Learned estimates of DFT results for materials that may not exist (not calculations).

formula & space group & functional & result \\
\hline
Hf$_{3}$Nb$_{2}$Cu$_{12}$Pt$_{3}$ & Cmcm & ML-r²SCAN & colour CIELAB (L*) 79.6 \\
Hf$_{2}$Cu$_{4}$AlGa$_{3}$ & P$\bar{4}$m2 & ML-r²SCAN & width of hyperbolic range 0.000 eV \\
Zr$_{2}$Pd$_{21}$B$_{6}$ & Fm$\bar{3}$m & ML-r²SCAN & longitudinal sound speed 5.20 km/s \\
Sc$_{4}$Ni$_{2}$SnC & P4mm & ML-r²SCAN & permittivity at 633 nm (ε1) 2.8 \\